Machine-learning estimates, not calculations

At the estimated r²SCAN+rVV10 level, Fe(110) on ZrO2(111) (baddeleyite structure) (remark: this method failed a lab check: a work of adhesion's change between two substrates) shows a separation work of 1.51 J/m². At the estimated r²SCAN+rVV10 level, the rhombohedral RbLaS₂(0001)/hexagonal CdSe(0001)A interface shows an ideal work of separation (W_sep) of 0.24 J/m². According to estimated r²SCAN+rVV10, I4/mcm AgAuF4(110) on F-43m GaP(110) has an ideal work of separation (W_sep) of 1.54 J/m². At the estimated r²SCAN+rVV10 level, the monoclinic Nb₂Se(001)/W(100) [Pm3̄n] interface shows an ideal work of separation (W_sep) of 2.8 J/m². According to estimated r²SCAN+rVV10, I-42d CuInSe2(101) on P63/mmc InGaO3(0001) has an ideal work of separation (W_sep) of 0.95 J/m². According to estimated r²SCAN+rVV10, R-3m KYS2(0001) on Pnnm Bi2O2S(021) has an ideal work of separation (W_sep) of 0.69 J/m². According to estimated r²SCAN+rVV10, the orthorhombic K₂SO₄(001)/cubic Cu₃TaS₄(110) interface has an ideal work of separation (W_sep) of 0.69 J/m². According to estimated r²SCAN+rVV10, the hexagonal Sr(0001)/GaSe(0001) [P6₃/mmc] interface (remark: this method failed a lab check: work of separation) has an ideal work of separation (W_sep) of 0.8 J/m². According to estimated r²SCAN+rVV10, the hexagonal TiB₂(0001)/hexagonal HfB₂(101̄1) interface has an ideal work of separation (W_sep) of 4.69 J/m². According to estimated r²SCAN+rVV10, the cubic LiTl(100)/orthorhombic BiF₃(010) interface (remark: this method failed a lab check: work of separation) has an ideal work of separation (W_sep) of 1.25 J/m². At the estimated r²SCAN+rVV10 level, Ba(110) in contact with thortveitite-structured Sc₂Si₂O₇(110) (remark: this method failed a lab check: a work of adhesion's change between two substrates) shows a separation work of 0.74 J/m². At the estimated r²SCAN+rVV10 level, the tetragonal Ba₂Nb₅O₉(001)/tetragonal TaMoN(001) interface shows an ideal work of separation (W_sep) of 2.69 J/m². At the estimated r²SCAN+rVV10 level, Hf(0001) in contact with rock salt-structured LiCl(110) (remark: this method failed a lab check: a work of adhesion's change between two substrates) shows a separation work of 0.79 J/m². At the estimated r²SCAN+rVV10 level, the monoclinic Lu₂WO₆(100)/cubic CuCl(100) interface shows an ideal work of separation (W_sep) of 1.03 J/m². At the estimated r²SCAN+rVV10 level, I41/amd WB(001) on F-43m InAs(100) (remark: this method failed a lab check: work of separation) shows an ideal work of separation (W_sep) of 2.06 J/m². According to estimated r²SCAN+rVV10, I4/mcm Mo2B(211) on P4mm BaTiO3(100) (remark: this method failed a lab check: work of separation) has an ideal work of separation (W_sep) of 2.32 J/m².